Ga2 Ge1 Rb2 S6 (No. 43) was studied in ML-DFT-r2SCAN, where its hole mass (along c) equals 6.1 m_e.

potassium gallium yttrium iodide (KGaY2I8) (No. 148) was studied in ML-r²SCAN+rVV10, where its hole mass (along c) equals 2.82 m_e.

rubidium gallium arsenide (Rb3Ga3As4) (No. 52) was studied in ML-r²SCAN+rVV10, where its hole mass (along c) equals 1.23 m_e.

Ba1 Ca2 Mg1 O8 Si2 (No. 164) was studied in ML-DFT-r2SCAN, where its hole mass (along c) equals 2.28 m_e.

ZrNCl (R-3m) was studied in ML-r²SCAN+rVV10, where its hole mass (along c) equals 1.55 m_e.

Within ML-r²SCAN+rVV10, Rb2ZnCS4 (I-42m) is found to have a hole mass (along c) of 3.7 m_e.

AlVO4 (C2) was studied in ML-DFT-r2SCAN, where its hole mass (along c) equals 4.4 m_e.

O2 S1 Sc2 (No. 164) was studied in ML-DFT-r2SCAN, where its hole mass (along c) equals 4.0 m_e.

Within ML-DFT-r2SCAN, lead chromium oxide (PbCrO4) (No. 62) is found to have a hole mass (along c) of 2.97 m_e.

Within ML-r²SCAN+rVV10, lithium fluoride (LiF2) (No. 52) is found to have a hole mass (along c) of 4.6 m_e.

Ba3 S1 Te2 (No. 164) was studied in ML-r²SCAN+rVV10, where its hole mass (along c) equals 1.21 m_e.

Within ML-DFT-r2SCAN, Ag2 O3 Ra1 S1 Sn1 (No. 152) is found to have a hole mass (along c) of 1.30 m_e.

Ac2Si2S7 (P-1) was studied in ML-r²SCAN+rVV10, where its hole mass (along c) equals 2.40 m_e.

Ag2CdSiSe4 (P-3m1) was studied in ML-DFT-r2SCAN, where its hole mass (along c) equals 1.80 m_e.

mercury molybdenum fluoride (HgMoF6) (No. 148) was studied in ML-r²SCAN+U, where its hole mass (along c) equals 8.9 m_e.

Li2CaPbCl6 (P-1) was studied in ML-r²SCAN+rVV10, where its hole mass (along c) equals 2.76 m_e.

rubidium strontium beryllium hydride (Rb2SrBeH6) (No. 26) was studied in ML-DFT-r2SCAN, where its hole mass (along c) equals 2.92 m_e.

Within ML-DFT-r2SCAN, lutetium neodymium copper oxide (LuNdCu2O4) (No. 164) is found to have a hole mass (along c) of 9.8 m_e.

Within ML-DFT-r2SCAN, La1 Mg1 O6 Ru1 Sr1 (No. 7) is found to have a hole mass (along c) of 7.0 m_e.

F3 H3 I3 Na6 Sb1 (No. 12) was studied in ML-r²SCAN+rVV10, where its hole mass (along c) equals 3.7 m_e.

O3 Pd1 Se6 Sn2 Sr3 (No. 64) was studied in ML-DFT-r2SCAN, where its hole mass (along c) equals 1.88 m_e.

Within ML-DFT-r2SCAN, lithium neptunium selenide (LiNpSe2) (No. 166) is found to have a hole mass (along c) of 1.62 m_e.

KGaAl2Br8 (R-3) was studied in ML-r²SCAN+rVV10, where its hole mass (along c) equals 6.2 m_e.

copper magnesium hafnium oxide (Cu2MgHfO4) (No. 12) was studied in ML-r²SCAN+U, where its hole mass (along c) equals 5.7 m_e.